Estimated by a model fitted to DFT

| formula | symmetry | system | functional | remark | result |
|---|---|---|---|---|---|
| TiO2 | I41/amd | Re migration by the interstitial mechanism, anatase, charge +3 | ML-HSE06 | - | migration barrier 1.84 eV |
| zinc-blende ZnS | F-43m | Br on S's site next to a vacancy of Zn | estimated HSE06 | - | pairing energy (positive = bound) for neutral pair from neutral constituents 3.56 eV |
| InGaZnO4 | P2/m | Ca on In's site next to Sb on Zn's site, an ordered alloy | ML-HSE06 | shallow levels aren't counted | (+2/+1) thermodynamic transition level above the valence band edge 2.34 eV |
| wurtzite aluminum nitride | P6$_3$mc, #186 | substitutional In impurity at the Al site adjacent to a substitutional Ni impurity at the Al site ($\mathrm{In_{Al}}$–$\mathrm{Ni_{Al}}$) | ML-estimated HSE06 | shallow levels aren't counted | (-1/-2) thermodynamic transition level above the valence band edge 5.04 eV |
| zinc-blende SiGe | - | substitutional Cu impurity at the Ge site adjacent to a substitutional P impurity at the Ge site ($\mathrm{Cu_{Ge}}$–$\mathrm{P_{Ge}}$), modeled as an ordered alloy | ML-estimated HSE06 | - | pairing energy (positive = bound) for $\mathrm{Cu_{Ge}}$ (q = -1) + $\mathrm{P_{Ge}}$ (q = +1) ⇌ ($\mathrm{Cu_{Ge}}$–$\mathrm{P_{Ge}}$) (q = 0) 0.54 eV |
| zircon-type hafnium orthosilicate | - | substitutional K impurity at the Si site adjacent to a vacancy on the O sublattice ($\mathrm{K_{Si}}$–$\mathrm{V_{O}}$) | ML-estimated HSE06 | - | pairing energy (positive = bound) for $\mathrm{K_{Si}}$ (q = +1) + $\mathrm{V_{O}}$ (q = +2) ⇌ ($\mathrm{K_{Si}}$–$\mathrm{V_{O}}$) (q = +3) 2.75 eV |
| zinc-blende gallium(III) arsenide | - | Ni interstitial migration, +2 charge state | ML-HSE06 | - | migration barrier 0.75 eV |
| beta-silicon nitride | P6$_3$/m, #176 | substitutional Sn impurity at the Si site adjacent to a vacancy on the N sublattice ($\mathrm{Sn_{Si}}$–$\mathrm{V_{N}}$) | ML-estimated HSE06 | - | pairing energy (positive = bound) for E$_F$ = E$_v$ + E$_g$/2 2.13 eV |
| diamond-cubic germanium | - | P interstitial migration, neutral | ML-predicted HSE06 | - | migration barrier 0.46 eV |
| 2H-tungsten diselenide | - | substitutional Ta impurity at the W site adjacent to a substitutional Zn impurity at the W site ($\mathrm{Ta_{W}}$–$\mathrm{Zn_{W}}$) | surrogate HSE06 | shallow levels aren't counted | (-1/-2) thermodynamic transition level above the valence band edge 0.84 eV |
| hexagonal lanthana | P$\bar{3}$m1, #164 | substitutional Re impurity at the La site adjacent to a vacancy on the La sublattice ($\mathrm{Re_{La}}$–$\mathrm{V_{La}}$) | ML-predicted HSE06 | - | pairing energy (positive = bound) for $\mathrm{Re_{La}}$ (q = +2) + $\mathrm{V_{La}}$ (q = -3) ⇌ ($\mathrm{Re_{La}}$–$\mathrm{V_{La}}$) (q = -1) 1.11 eV |
| α-quartz silicon dioxide | - | vacancy-mediated Se diffusion on the O sublattice, +2 charge state | estimated r²SCAN | - | migration barrier 3.94 eV |